Estimated by a model fitted to DFT

surrogate HSE run on monoclinic HfO2 (P21/c), Hf on O's site next to interstitial Cr finished: binding energy (positive if they attract) (Fermi level at mid-gap) = 0.55 eV